Estimates for ideal, clean interfaces

SrPd5(0001) (P6/mmm)/Y2C(0001) (R-3m) junction by ML-r²SCAN+rVV10 => work of separation 3.86 J/m²
Nb3Sn(110) (Pm-3n)/Pt(111) (Fm-3m) junction by ML-r²SCAN+rVV10 => work of separation 6.06 J/m²